Estimates, from a fitted model

ML-estimated bulk modulus B [GPa]
Rb6Co3Bi2Br12Cl6: 17.9
Co0.57Rh2.43O4: 213
NiRb2SO5: 39.3
Mn0.2Ti0.8B1.97: 239
O6.92S0.08Ru2Yb2: 205
B0.67C0.4N0.6: 357
Te3P2: 27.5
Ta0.91Nb0.09: 198
Mg2LaTaN4: 125
Sr2SnSe4: 32.1
YbCo2As3: 105
Mg3(AsO4)2: 82
K2SBr6: 16.4
Cr2GeO4: 133
Na1.002La0.06Al0.964Si1.979O6: 135
Rb4FeO3: 33.3